Approximate values from a learned model for real and hypothetical materials (not calculations):

Task: estimate the ML-HSE result for C on Sb's site in Al4Sb3As in P-43m (remark: further charges may be stable).
Answer: ε(0/-1) − E_v 0.06 eV

Task: estimate the ML-HSE result for CuMg14ZnO16 in R-3.
Answer: high-frequency relative permittivity 3.14

Task: estimate the ML model of the study of a defect (r²SCAN+rVV10, against HSE06's band edges) result for Cl_i in Ag3ScI6 in Cmcm (remark: further charges may be stable).
Answer: defect formation energy at mid-gap under the most favorable growth conditions 1.30 eV

Task: estimate the ML-r²SCAN+rVV10 result for amorphous Si79Hf12Ta9 oxide (remark: a learned potential made the glass).
Answer: formation energy E_f -3.04 eV atom⁻¹

Q: What does ML-r²SCAN+rVV10 with HSE06 band edges give for orthorhombic RbO(011) covered by rhombohedral Ge4As2Te7(0001)?
A: The valence band lineup (Ge4As2Te7 measured from RbO) is 0.60 eV.

Q: What does ML-HSE06+SOC give for the junction between CdxMg1−xTe (x = 0.1875) and MgTe, coherently strained to (001)-oriented CdTe (remark: this method failed a lab check)?
A: The conduction band lineup (MgTe measured from Cd0.1875Mg0.8125Te) is 0.25 eV.

Q: What does ML-r²SCAN give for LaMn2SnSi in I4mm?
A: The plasma energy is 1.74 eV.

Q: What does ML-r²SCAN+rVV10 give for GeSiTe glass (atomic ratio Ge:Si:Te = 7:16:77) (remark: a learned potential made the glass)?
A: The elastic modulus (E) is 17.6 GPa.

Q: What does ML-r²SCAN+U and HSE06 give for ScGa3O6 in Pna21?
A: The static ε_r is 16.4.

Q: What does ML-HSE06+SOC give for the junction between HgxCd1−xTe (x = 0.6875) and Hg0.4375Cd0.5Mg0.0625Te, coherently strained to (001)-oriented CdTe (remark: this method failed a lab check)?
A: The conduction band lineup (Hg0.4375Cd0.5Mg0.0625Te measured from Hg0.6875Cd0.3125Te) is 0.36 eV.

Q: What does ML-r²SCAN+rVV10 with HSE06 band edges give for V_S in CuZrTaS5 in Cmc21 (in the growth that favours it most) (remark: further charges may be stable)?
A: The defect formation energy at mid-gap is 1.39 eV.

Task: estimate the ML-r²SCAN+rVV10 result for Tl3Bi2ScTe6 in C2/m.
Answer: formation energy -0.58 eV atom⁻¹